Rough figures, taken from calculations and perturbed at random

formula & system & theory & (0/−2) CTL above the VBM [eV] \\
\hline
4H-SiC & aluminum-hydrogen pair (Al$_\text{Si}$–H$_\text{i}$) & approximate hybrid DFT (HSE06) & 2.49 \\